Approximate values from a learned model for possibly hypothetical materials (not first-principles results):

Crystal, Symmetry, Method, Distance to the next valence band [eV]
triclinic C9H10ClNO3Zr, "P-1, triclinic", ML-r2SCAN+rVV10, 0.051
tetragonal Rb2TeBr6, "I4/m, tetragonal", ML-r2SCAN+rVV10, 0.505
orthorhombic BaAlO4B, "Pccn, orthorhombic", ML-r²SCAN, 0.000
B6H10P4, Pm, ML-r2SCAN+rVV10, 0.118
CdSb2Br2, R-3m, ML-r2SCAN+rVV10, 0.576
triclinic C6H8N10Te10, "P-1, triclinic", ML-r2SCAN+rVV10, 0.135
Ba3InO3Cl3, Pnma, ML-r²SCAN, 0.000
stillwellite-type SrBPO5, -, ML-r²SCAN, 0.547
cubic H6O2NaAlF6, "Pa-3, cubic", ML-r²SCAN, 0.000
cubic VLi3S4, "P-43m, cubic", ML-r2SCAN+rVV10, 0.000
triclinic C12H25ClO13, "P1, triclinic", ML-r2SCAN+rVV10, 0.045
monoclinic Ag2TlF7, "C2/c, monoclinic", ML-r²SCAN, 0.002
trigonal AgKTeBr6, "P312, trigonal", ML-r2SCAN+rVV10, 0.067
monoclinic Cu2CeBa2S5, "C2/m, monoclinic", ML-r2SCAN+rVV10, 0.043
Bi6Sb2Au2S15, R-3m, ML-r²SCAN, 0.008
rhombohedral OsThH6, "R-3m, rhombohedral", ML-r²SCAN, 0.009
tetragonal La4Si2HgPb2O13, "P-421m, tetragonal", ML-r²SCAN, 0.006
K2CaCdAs2, P-4m2, ML-r2SCAN+rVV10, 0.001
scheelite-type MoRaO4, -, ML-r²SCAN, 0.000
tetragonal Li3CN2, "P42/mnm, tetragonal", ML-r²SCAN, 0.004
triclinic TiAg2Se3, "P1, triclinic", ML-r²SCAN, 0.190
orthorhombic ZrZnBi2O6, "Cmc21, orthorhombic", ML-r2SCAN+rVV10, 0.064
trigonal AlGa3TeSe3, "P3m1, trigonal", ML-r2SCAN+rVV10, 0.541
orthorhombic AuLuSe2, "Ama2, orthorhombic", ML-r²SCAN, 0.060
CsLiHfSe3, P21/m, ML-r²SCAN, 0.031
In(MnO3)(OH), P-4, ML-r²SCAN, 0.150
monoclinic ZrAg3F7, "Cm, monoclinic", ML-r²SCAN, 0.017
Ba4BiAsCl2, P2/m, ML-r2SCAN+rVV10, 0.034
Cs2Rb4InGaF12, Fm-3m, ML-r²SCAN, 0.000
orthorhombic Zn3YP3, "Pnma, orthorhombic", ML-r²SCAN, 0.002
monoclinic Pb2TlCl5, "P21/c, monoclinic", ML-r2SCAN+rVV10, 0.002
triclinic Sb14H17BrSn2N2S, "P-1, triclinic", ML-r2SCAN+rVV10, 0.096